Approximate values from a learned model (not calculations):

A neutral oxygen monovacancy in monoclinic NaSr4(BO3)3 (P2/c) (O-rich) was studied in ML-DFT (r2SCAN), where its E_f equals 6.34 eV.
Within ML-r²SCAN+rVV10 with HSE06 band edges, a KI(100) (Fm-3m)/LiBr(100) (Fm-3m) junction is found to have a valence band offset E_v(film) − E_v(substrate) of 0.74 eV.
Within ML-hybrid DFT (HSE06), C7H7ClO4 (P-1) is found to have an E_form of -0.43 eV per atom.
Antisite lithium on the niobium sublattice in rhombohedral Li2SbNbO6 (R3) was studied in ML-r²SCAN with HSE06 band edges (remark: further charges may be stable), where its (0/+) donor level above the valence band equals 1.66 eV.
Within ML-r²SCAN+rVV10, orthorhombic Nb2RuTe5 (Cmcm) is found to have an estimated electronic band gap of 0.00 eV.
Within ML-r²SCAN+rVV10, the (100) surface of orthorhombic LaIn2Ga (Pnma) is found to have a work function φ of 3.45 eV.
Se on Bi's site in BiSb2Se5 (Pnnm) (in the growth that favours it most) was studied in ML-r²SCAN+rVV10 with HSE06 band edges (remark: further charges may be stable), where its formation energy with the Fermi level at midgap equals 0.65 eV.
The (010) surface of orthorhombic Fr5Sr3PtBi3 (Pmn21) was studied in ML-r²SCAN+rVV10, where its ionisation energy equals 2.04 eV.
P6/mmm TaB2(10-11) on I-42d ZnSnSb2(110), fit 3 was studied in ML-r²SCAN+rVV10 with HSE06 band edges (remark: this method failed a lab check), where its electron barrier height equals 0.16 eV.
Interstitial O in LuNbO4 (C2/c) was studied in ML-r²SCAN with HSE06 band edges (remark: further charges may be stable), where its (0/+) donor level above the valence band equals 0.94 eV.
Within ML-r²SCAN with HSE06 band edges, Mn on Sn's site in Zn2SnSiN4 (Pmn21) (remark: further charges may be stable) is found to have a (0/+) donor level above the valence band of 0.86 eV.
Within ML-HSE06 on a learned potential's paths, nitrogen diffusion via vacancies in orthorhombic Na4AlNH4 (Imm2) (ion charge: -3, path: the easiest) is found to have a migration barrier of 1.57 eV.
ZrO2 covered by crystalline N, with 2 interfacial O atoms per nm² was studied in ML-DFT (r2SCAN) (remark: a learned potential made the glass), where its unrelaxed W_ad equals 3.04 J/m².
Within ML-r²SCAN+rVV10, a dilute Mo solute in rhombohedral Sb (R-3m) is found to have a heat of solution with respect to the pure elemental solute of 2.26 eV.
Within ML-r²SCAN+rVV10, Fd-3m Gd2Sn2O7(110) on P21/m MoTe2(001) (remark: this method failed a lab check) is found to have a work of separation (WoS) of 0.31 J/m².
Within ML-r²SCAN+rVV10, amorphous Ga38H22Ge21Si19 oxide (remark: a learned potential made the glass) is found to have a mass density (ρ) of 3.84 g cm⁻³.
Hf0.29As0.23Se0.25S0.23 glass was studied in ML-DFT (r2SCAN) (remark: a learned potential made the glass), where its static relative permittivity equals 17.3.
The (131) surface of monoclinic Mn6S3N2 (C2/m) was studied in ML-DFT (r2SCAN), where its surface energy σ equals 0.65 J/m².
Within ML-DFT (r2SCAN), the (010) surface of monoclinic Y3Sb2Te (C2/m) is found to have a work function φ of 3.35 eV.
orthorhombic Cs2AgTaTe4 (Fddd) was studied in ML-hybrid DFT (HSE06), where its estimated electronic band gap equals 2.07 eV.
cubic Ti21W3C7N (Pm-3n) was studied in ML-DFT (r2SCAN), where its α_V/3 at 300 K equals 5.5 ppm/K.
Within ML-r²SCAN+rVV10 with HSE06 band edges, TiN(001) on top of scheelite-structured PbWO4(001) is found to have an electron barrier height of 0.64 eV.
HfO2 covered by VW was studied in ML-DFT (r2SCAN) (remark: a learned potential made the glass), where its unrelaxed W_ad equals 3.28 J/m².
orthorhombic AgGa3Al6 (Cmc21) was studied in ML-DFT (r2SCAN), where its estimated electronic band gap equals 0.00 eV.